Surrogate-model predictions

compound  case  method  pairing energy (energy released on pairing) for $\mathrm{As_{O}}^{0}$ + $\mathrm{Re_{Ga}}^{+2}$ -> ($\mathrm{As_{O}}$-$\mathrm{Re_{Ga}}$)$^{+2}$ [eV]
β-Ga$_2$O$_3$  pair made of As substituting for O and Re substituting for Ga  estimated HSE06  1.05